Surrogate-model predictions

{"compound": "rutile SnO2", "system": "Be atom occupying a Sn site paired with Sc in place of one Sn atom", "method": "estimated HSE06", "complex binding energy for total charge 0 [eV]": 1.26}
{"compound": "Pt", "system": "Pt-site Sn with an adjacent Pt vacancy, fcc", "method": "estimated r2SCAN", "migration barrier [eV]": 1.31}
{"compound": "AlAs", "space_group": "F-43m", "system": "interstitial tungsten diffusion, zinc-blende, charge +1", "method": "ML-r2SCAN", "migration energy [eV]": 1.47}
{"compound": "4H-SiC", "system": "complex of a Si_C substitution and a vacant silicon site", "method": "ML-estimated HSE06", "remark": "shallow levels aren't counted", "+2/+1 level below the conduction band minimum [eV]": 2.8}
{"compound": "wurtzite AlN", "space_group": "P63mc", "system": "Fe replacing an Al atom next to S on the N site", "method": "estimated HSE06", "binding energy (positive if they attract) (Fe_Al(-1) + S_N(+1) → Fe_Al–S_N(0)) [eV]": 1.2}
{"compound": "cubic Y2O3", "space_group": "Ia-3", "system": "Sn occupying one Y site and substitutional Ti on the Y site on neighbouring sites", "method": "ML-predicted HSE06", "energy gain upon Sn_Y(-1) + Ti_Y(-1) → Sn_Y–Ti_Y(-2) [eV]": 0.17}
{"compound": "baddeleyite-type HfO2", "system": "nearest-neighbour configuration of the P-on-O substitution and a single In atom replacing Hf", "method": "ML-HSE06", "Fermi-level-dependent binding energy at the host's own trapped hole's level [eV]": 1.36}
{"compound": "β-Ga2O3", "space_group": "C2/m", "system": "Hf on Ga's site next to Hf on Ga's site", "method": "estimated HSE06", "charge-conserving binding energy for Hf_Ga(+1) + Hf_Ga(+1) → Hf_Ga–Hf_Ga(+2) [eV]": -0.32}
{"compound": "CaF2", "space_group": "Fm-3m", "system": "C occupying one Ca site as a nearest neighbour of Hf occupying one Ca site", "method": "ML-estimated HSE06", "binding energy (positive if they attract) (C_Ca(-2) + Hf_Ca(+2) → C_Ca–Hf_Ca(0)) [eV]": 2.34}
{"compound": "θ-Al2O3", "system": "Mg-on-Al substitution next to Sb occupying one Al site", "method": "ML-HSE06", "fixed-charge binding energy for Mg_Al(-1) + Sb_Al(+2) → Mg_Al–Sb_Al(+1) [eV]": 1.09}
{"compound": "TiO2", "space_group": "I41/amd", "system": "0 state of diffusing Pd interstitials, anatase", "method": "surrogate r2SCAN", "migration enthalpy [eV]": 0.84}
{"compound": "beta-Si3N4", "space_group": "P63/m", "system": "complex of substitutional Ti on the Si site and Y at a site normally held by Si at nearest-neighbour separation", "method": "ML-HSE06", "remark": "shallow levels aren't counted", "ε(+1/0) above the valence band maximum [eV]": 0.33}
{"compound": "Cu2O", "space_group": "Pn-3m", "system": "one Ti atom in place of a host Cu atom adjacent to the As_Cu substitutional defect", "method": "ML-HSE06", "defect-pair binding energy for As_Cu(0) + Ti_Cu(+1) → As_Cu–Ti_Cu(+1) [eV]": 0.3}
{"compound": "zinc-blende InP", "system": "Ga on the P site beside Cd substituting for In", "method": "estimated HSE06", "complex binding energy, Cd_In(-1) + Ga_P(0) → Cd_In–Ga_P(-1) [eV]": 0.3}
{"compound": "2H-MoS2", "space_group": "P63/mmc", "system": "C on S's site next to interstitial Li", "method": "ML-estimated HSE06", "charge-neutral pair binding energy [eV]": 1.63}
{"compound": "HfZrO4", "space_group": "Pc", "system": "extra, interstitial nitrogen atom beside lanthanum substituting for hafnium, an ordered alloy", "method": "estimated HSE06", "charge-conserving binding energy for La_Hf(-1) + N_i(-1) → La_Hf–N_i(-2) [eV]": 0.19}
{"compound": "diamond-cubic Ge", "space_group": "Fd-3m", "system": "complex of Bi on the Ge site and a Na atom at an interstitial site", "method": "ML-estimated HSE06", "Fermi-level-dependent binding energy at mid-gap [eV]": -0.26}
{"compound": "Si-I", "system": "Na_i defect with a single S atom replacing Si as its nearest neighbour", "method": "ML-HSE06", "Fermi-level-dependent binding energy at the conduction band's bottom [eV]": 0.78}
{"compound": "GaP", "space_group": "F-43m", "system": "interstitially diffusing La, q = +3, zinc-blende", "method": "surrogate HSE06", "long-range migration barrier [eV]": 1.47}
{"compound": "wurtzite GaN", "space_group": "P63mc", "system": "Cl-on-N substitution immediately neighbouring Si substituting for Ga", "method": "ML-HSE06", "neutral binding energy [eV]": 0.13}
{"compound": "α-quartz SiO2", "system": "first-neighbour pair formed by a vacancy on the Si sublattice and the C_O substitutional defect", "method": "ML-predicted HSE06", "remark": "shallow levels aren't counted", "ε(-1/-2) − E_V [eV]": 5.42}
{"compound": "crystalline InGaZnO4, with Ga and Zn ordered in rows", "system": "substitutional Al on the Zn site adjacent to substitutional Fe on the Ga site", "method": "ML-predicted HSE06", "stabilization energy of the pair in Al_Zn(+1) + Fe_Ga(+1) → Al_Zn–Fe_Ga(+2) [eV]": -0.25}
{"compound": "monoclinic ZrO2", "system": "1NN complex of substitutional Cl on the O site with the Cd-on-Zr substitution", "method": "ML-HSE06", "remark": "shallow levels aren't counted", "ε(+3/+1) above the valence band maximum [eV]": 0.59}
{"compound": "In0.5Ga0.5As, with In and Ga in alternate (001) planes (the real alloy is mostly random)", "system": "Mg-on-Ga substitution immediately neighbouring a single Ta atom replacing In", "method": "ML-estimated HSE06", "binding energy (Fermi level at mid-gap) [eV]": 0.51}